Estimated by a model fitted to DFT

Within surrogate r2SCAN, interstitial Ti diffusion in HfSiO4 [I41/amd] (zircon-type, charge +1) is found to have a migration barrier of 0.47 eV.
Fe atom at an interstitial site [0] in anatase TiO2 was studied in estimated HSE06, where its kinetic barrier to long-range diffusion equals 0.78 eV.
Within ML-predicted HSE06, substitutional Li on the Ga site and Y occupying one Ga site side by side in wurtzite GaN is found to have a charge-conserving binding energy for Li_Ga(+1) + Y_Ga(0) → Li_Ga–Y_Ga(+1) of 0.41 eV.
Within ML-estimated HSE06, substitutional Ti on the Zn site and a single H interstitial side by side in wurtzite ZnO (remark: shallow levels aren't counted) is found to have a thermodynamic +3/+2 level above the valence band of 1.92 eV.
A nearest-neighbor pair of a vacant germanium site and magnesium on the silicon site in zinc-blende SiGe [F-43m] (an ordered alloy) was studied in surrogate HSE06, where its binding energy of the neutral pair equals 1.91 eV.
Within estimated HSE06, a nearest-neighbor pair of an extra, interstitial O atom and a Cl atom at an interstitial site in diamond (C) (remark: shallow levels aren't counted) is found to have a transition level for +1/0 relative to the VBM of 2.84 eV.
Within ML-predicted r2SCAN, As migration by the vacancy mechanism in ZrO2 [P21/c] (monoclinic, on O's site, paired with a vacancy of O, charge -1) is found to have a migration barrier of 2.91 eV.
F on O's site next to Y on Si's site in α-quartz SiO2 [P3221] was studied in ML-estimated HSE06 (remark: shallow levels aren't counted), where its +2/+1 transition level relative to the CBM (downward) equals 7.69 eV.